Estimates from a network trained on simulations for possibly hypothetical materials (not simulated directly).

compound & space group & case & theory & remark & result \\
\hline
Li8Ca3SnRu2 & P6422 & (10-11) surface & ML-r2SCAN meta-GGA & - & electron work function 2.73 eV \\
Tc$_{3}$GaPd$_{2}$Si$_{3}$ (technetium gallium palladium silicide) & No. 59 & - & ML-HSEsol & - & E$_{form}$ -0.54 eV per atom \\
Cu(111)/1L-PdSe$_{2}$ junction & - & - & ML-r2SCAN+rVV10 with HSE06 band edges & this method failed a lab check & φ$_{Bn}$ 0.91 eV \\
triclinic MgCu$_{2}$SiTeSe$_{3}$ & P1, #1 & - & ML-r2SCANh & - & ε$_{∞}$ 6.94 \\
cubic V$_{2}$CrO$_{7}$ & Pa$\bar{3}$, #205 & - & ML-r2SCAN+U & - & effective mass of electrons 2.45 m₀ \\
amorphous Ta-Zr-Bi-Al-O (cation ratio Ta:Zr:Bi:Al = 50:30:12:8) & - & - & ML-r2SCAN+rVV10 & a learned potential made the glass & energy of formation from the elements -3.08 eV per atom \\
P-3m1 PtS2(0001) on I4/mcm AgAuF4(110) & - & - & ML-r2SCAN+rVV10 & this method failed a lab check & ideal work of separation (W$_{sep}$) 0.35 J/m2 \\
amorphous Hf-Lu-O (cation ratio Hf:Lu = 68:32) & - & - & ML-r2SCAN+rVV10 & a learned potential made the glass & energy of formation from the elements -3.76 eV per atom \\
orthorhombic K$_{2}$Se$_{3}$(110)/hexagonal BN(0001) interface & - & - & ML-r2SCAN+rVV10 with HSE06 band edges & - & valence band lineup (film measured from the substrate) 2.01 eV \\
In$_{0.375}$Ga$_{0.625}$As/ZnS$_{0.5625}$Te$_{0.4375}$, (001) orientation, at the in-plane lattice constant of Zn$_{0.9375}$Cd$_{0.0625}$S & - & - & ML-HSE06 + SOC & this method failed a lab check & conduction band lineup (second layer measured from the first layer) 0.59 eV \\
amorphous Hf77La23 oxynitride with 27% N & - & - & ML-r2SCAN+rVV10 & a learned potential made the glass & volumetric mass density 8.85 g/cm^3 \\
monoclinic Y$_{5}$Se & C2/m, #12 & - & ML-r2SCAN meta-GGA & - & bulk modulus B 46.6 GPa \\